Rough figures, taken from calculations and perturbed at random

When C at an O site paired with W substituting for Hf in monoclinic HfO2 is calculated with approximate HSE06 (remark: C_O–W_Hf can rearrange into a lower defect), the E(0/-1) − E_VBM is 4.27 eV.
We ran approximate HSE06 on Ti on Al's site next to Zn on Al's site in α-Al2O3 and found that its complex binding energy for total charge -1 is 0.4 eV.